Calculated results with some random noise added

monoclinic HfO2, single O vacancy directly beside substitutional Mg on the Hf site; approximate HSE06; binding energy (positive if they attract) (Mg_Hf(-2) + v_O(+2) → Mg_Hf–v_O(0)) 1.73 eV
diamond cubic Si (Fd-3m), substitutional Sb on the Si sublattice paired with a C_i interstitial; approximate HSE06; charge-conserving binding energy for Sb_Si(+1) + C_i(+1) → Sb_Si–C_i(+2) -0.07 eV
HfZrO4 (Pc), magnesium on the hafnium site paired with a Sr_Hf substitution, an ordered alloy; approximate HSE06 (remark: the host may rearrange around Mg_Hf–Sr_Hf(+2); the host may rearrange around Mg_Hf(+1); a lower state of Mg_Hf(+1) may be missing; the host may rearrange around Sr_Hf(+1)); fixed-charge binding energy for Mg_Hf(+1) + Sr_Hf(+1) → Mg_Hf–Sr_Hf(+2) 1.39 eV